{"compound": "La3RhPd", "space_group": "R3, No. 146", "method": "ML-r2SCAN", "estimated band-gap energy [eV]": 0.00}
{"compound": "LaTiSb2", "space_group": "P4/nmm, No. 129", "method": "ML-r2SCAN", "G [GPa]": 35.7}
{"compound": "SrHfO3(010) [Pnma]/BaTiO3(110) [P4mm] heterojunction", "method": "ML-r2SCAN+rVV10 with HSE06 band edges", "valence band offset ΔEv (positive if lower in BaTiO3) [eV]": -0.03}
{"compound": "Ca2CuSnGeAs", "space_group": "P6_3mc, No. 186", "method": "ML-r2SCAN", "ΔEf [eV/atom]": -0.73}
{"compound": "OsSi(100) [P2_13]/PrNbO4(110) [C2/c] heterojunction", "method": "ML-r2SCAN+rVV10 with HSE06 band edges", "remark": "4f levels left out", "valence band offset ΔEv (positive if lower in PrNbO4) [eV]": 3.25}
{"compound": "CuAl(10-1) [C2/m]/ZnSe(100) [F-43m], coincidence cell 2", "method": "ML-r2SCAN+rVV10 with HSE06 band edges", "remark": "this method failed a lab check", "n-SBH [eV]": 1.03}
{"compound": "SrIn2SnCl6", "space_group": "R3, No. 146", "method": "ML-r2SCAN+rVV10", "electron band mass [m_e]": 1.17}
{"compound": "monolayer α-In2Se3 (tetrahedral In down) on Ni(111)", "method": "ML-r2SCAN+rVV10 with HSE06 band edges", "remark": "this method failed a lab check", "n-SBH [eV]": 0.25}
{"compound": "K2Pt8Ge", "space_group": "Amm2", "method": "ML-PBEsol", "G [GPa]": 56}
{"compound": "junction between ZnTe and InP, pseudomorphic on In0.75Al0.25As(001)", "method": "ML-HSE06+SOC", "remark": "this method failed a lab check", "valence band offset ΔEv (positive if lower in InP) [eV]": 0.37}
{"compound": "AlN(10-10)/Hf2Ga3 interface", "method": "ML-r2SCAN", "energy per unit interface area [J/m^2]": 2.06}
{"compound": "Sc3GeO2", "space_group": "C2/m, No. 12", "system": "neutral V_O defect, O-rich", "method": "ML-r2SCAN", "ΔEf [eV]": 6.31}
{"compound": "Pt(100)–MoS2 monolayer interface", "method": "ML-r2SCAN+rVV10", "unrelaxed work of separation W_sep [J/m^2]": 1.68}
{"compound": "V4SbMo2Ru", "space_group": "Cmcm", "method": "ML-HSE06", "estimated band-gap energy [eV]": 0.00}
{"compound": "Na3GaO3", "space_group": "C2/m, No. 12", "method": "ML-r2SCANh", "static dielectric constant κ": 7.0}
{"compound": "Sm3AlSnO7", "space_group": "P6_3, No. 173", "method": "ML-r2SCAN", "electronic dielectric constant": 4.38}